A machine-learned model estimated all of the following values to approximate the stated functional; they are not calculations or measurements. Some random noise has been added.

For Y3Si5 (AlB2 type with ordered vacancies) on Ge(110) with one Cl atom in an interstitial position at the interface (remark: an idealized interface), the estimated r2SCAN interfacial dopant segregation energy is -4.7 eV.
The predicted segregation energy per dopant atom for the Sb_Si substitutional defect sitting between the Rh2Ge film and the Si(001) surface (remark: an idealized interface), using estimated r2SCAN, is -1.3 eV.
[estimated r2SCAN] The segregation energy per dopant atom for Al at a site normally held by Si at the plane of contact between NbPt2 and Si(110) (remark: an idealized interface) is about -2.1 eV.
For a system consisting of the Se-on-Si substitution at the interface between Ni and Si(001) (remark: an idealized interface), the estimated r2SCAN bulk-to-interface transfer energy (dopant energy at the best interface site minus that in the semiconductor) is -1.59 eV.
Density functional theory with estimated r2SCAN puts the segregation energy (best interface site versus semiconductor bulk, negative values favour pile-up) for one C atom in place of a host Si atom at an interface site in the amorphous Al0.6Si0.4O1.7/Si(001) stack (remark: an idealized interface; a learned potential made the glass) at -0.57 eV.
The interface segregation energy for one Ti atom in an interstitial position at the interface of SiGe(001) with an overlayer of RhSi (remark: an idealized interface), according to estimated r2SCAN, is about -2.8 eV.
Going by estimated r2SCAN, the energy of segregation (dopant at the optimal interface site minus dopant in the semiconductor) for one vanadium atom in an interstitial position at the interface between NbGe2 (CrSi2 type) and Ge(110) (remark: an idealized interface) should be -2.8 eV.
For the interfacial segregation energy for Si on a host lattice site at the Ge(111) face beneath a layer of Rh2Ge (remark: an idealized interface), the estimated r2SCAN value is -0.6 eV.
Estimated r2SCAN | an extra Cu atom between lattice sites at the interface between Pd5B2 and Si(111) (remark: an idealized interface) | segregation energy per atom (most stable interface position minus a position inside the semiconductor) | about -1.6 eV
Turning to a single Te atom replacing Si at the interface between amorphous Al2Ti2O7 and Si(001) (remark: an idealized interface; a learned potential made the glass), the estimated r2SCAN bulk-to-interface transfer energy (dopant energy at the best interface site minus that in the semiconductor) amounts to -0.7 eV.
Estimated segregation energy (negative when the best interface site is more stable than a site inside the semiconductor) for one Pt atom in an interstitial position sitting between the Ti3Cu4 (relaxed from COD 1525233) film and the Ge(001) surface (remark: an idealized interface) (estimated r2SCAN): -3.6 eV.
